Surrogate-model predictions

* Fe₂O₃(0001) (R3̄c)/AlSb(111)A (F4̄3m): ML-estimated r2SCAN+rVV10 work per unit area to separate the interface into two free surfaces 2.03 J/m2